formula & symmetry & case & functional & remark & result \\
\hline
Hf & P6/mmm & dilute Ag solute & ML-r2SCAN & - & heat of solution from its element 0.46 eV \\
RhPS & P213 & - & ML-HSE06, on the structure from r2SCAN+rVV10 & - & electronic permittivity in HSE06 14.0 \\
sodium oxide (Na2O) & Pn-3m & H(i) & ML-HSE06 & further charges may be stable & transition level above valence band (0/-1) 2.99 eV \\
Hf2ZrTa5InC5 & C2/m & - & ML-r2SCAN & - & shear modulus 129 GPa \\